Machine-learning estimates, not calculations

With ML-predicted HSE06, we obtain for the Ca_C-F_C complex in 4H-SiC a binding energy of the pair in charge state +2 of 2.56 eV.